CaZn2Al8 [Pbam]; ML-r²SCAN; volume per atom: 17.6 A^3/atom
Sc₂SSe₂ [C2, No. 5]; ML-r²SCAN+rVV10; volume per atom: 22.7 A^3/atom
K2Tl2Se2S [C2/m]; ML-r²SCAN+rVV10; volume per atom: 32.1 A^3/atom
BTe [P-3m1]; ML-HSE06+D3; volume per atom: 19.3 A^3/atom
Y2CuGe2 [C2/m]; ML-r²SCAN; volume per atom: 20.3 A^3/atom
RhAu₃Bi₄ [P4/mmm, No. 123]; ML-r²SCAN; volume per atom: 23.9 A^3/atom
HfCo₄B₄ [I4₁/acd, No. 142]; ML-PBEsol; volume per atom: 9.04 A^3/atom
Ga₇Pt₂ [I4/mmm, No. 139]; ML-LDA; volume per atom: 16.8 A^3/atom
K2Mg2O3 [P21/c]; ML-HSE06; volume per atom: 15.0 A^3/atom
MnAsO₃ [Pnma, No. 62]; ML-r²SCAN+U; volume per atom: 12.1 A^3/atom
Zr₄Cu₁₃Hg₃ [P-3m1, No. 164]; ML-PBEsol; volume per atom: 14.7 A^3/atom
LaSb₂ (lanthanum diantimonide) [Fd-3m, No. 227]; ML-r²SCAN; volume per atom: 31.6 A^3/atom
InAlTe₃ [P6₁, No. 169]; ML-r²SCAN; volume per atom: 35.1 A^3/atom
B₁₀H₅Cl₂NO₂ [P-1, No. 2]; ML-r²SCAN+rVV10; volume per atom: 11.3 A^3/atom
ThPt₄Ni [Cmcm, No. 63]; ML-r²SCAN; volume per atom: 17.2 A^3/atom
VGa₂ [I4₁/amd, No. 141]; ML-r²SCAN; volume per atom: 14.7 A^3/atom
Rb₃Ca₄Mg₈Cr₁₈O₄₅ [P2/m, No. 10]; ML-r²SCAN+U; volume per atom: 11.4 A^3/atom
PdNi6Au [P-6m2]; ML-r²SCAN; volume per atom: 12.0 A^3/atom
Ag₅Au₃ [Cmmm, No. 65]; ML-r²SCAN; volume per atom: 17.4 A^3/atom
Cs₆CaAuI₇ [P-31m, No. 162]; ML-r²SCAN; volume per atom: 51.6 A^3/atom
Ag₃AsO₄ (silver(I) arsenate) [R3c, No. 161]; ML-r²SCAN; volume per atom: 14.6 A^3/atom
CdPtO₃ [C2/m, No. 12]; ML-r²SCAN+U; volume per atom: 12.6 A^3/atom
Mo3CuF6 [Ia-3]; ML-r²SCAN+U; volume per atom: 14.4 A^3/atom
SrGe₇C₁₀ [Pmmn, No. 59]; ML-r²SCAN+rVV10; volume per atom: 13.7 A^3/atom